Task: estimate the ML-r2SCAN+rVV10 result for the lithium uranium indium oxide Li7U3In3O5 (P63/mmc).
Answer: formation enthalpy -1.73 eV atom⁻¹

Q: What does ML-r2SCAN+U give for the (110) surface of RbMnZrF7 (C2/m) (from the bulk band edges)?
A: The ionisation energy is 6.19 eV.